These calculated values have been blurred a little, so none is exact

approximate HSE06 gives a C_Si substitution paired with a nickel atom at an interstitial site in silicon a binding energy of the neutral pair of 0.22 eV.

approximate HSE06 predicts that the N_O substitutional defect immediately neighbouring the O monovacancy in rutile GeO2 [P42/mnm] has a charge-neutral pair binding energy of 0.91 eV.

approximate HSE06 gives a single Si atom replacing La next to one Zr atom in place of a host La atom in hexagonal La2O3 a reaction energy gain for Si_La(+1) + Zr_La(+1) → Si_La–Zr_La(+2) of 0.31 eV.

approximate HSE06 predicts that a complex of S at an O site and Sr on the Hf site in monoclinic HfO2 has a pair binding energy (S_O(+4) + Sr_Hf(-2) → S_O–Sr_Hf(+2)) of 2.8 eV.

approximate HSE06 gives the O_N-V_Al pair in wurtzite AlN a thermodynamic 0/-1 level above the valence band of 2.19 eV.

approximate HSE06 gives a nearest-neighbor pair of N replacing an O atom and a Mo_In substitution in bixbyite In2O3 [Ia-3] a binding energy (positive if they attract) (Fermi level at the conduction band's bottom) of 1 eV.

approximate HSE06 gives the Mg_Ti-Sc_Ti complex in tetragonal SrTiO3 (remark: sensitive to the host's soft mode; the perfect host can distort, which the reference lacks; Mg_Ti–Sc_Ti(-1) has rearranged away from the named sites; the host may rearrange around Mg_Ti–Sc_Ti(-1)) a E(-1/-3) − E_VBM of 1.03 eV.

approximate HSE06 gives the Cl-on-O substitution and the Cl_O substitutional defect on neighbouring sites in α-Al2O3 (remark: the host may rearrange around Cl_O(-1)) a binding energy (positive if they attract) (Cl_O(-1) + Cl_O(+1) → Cl_O–Cl_O(0)) of 1.08 eV.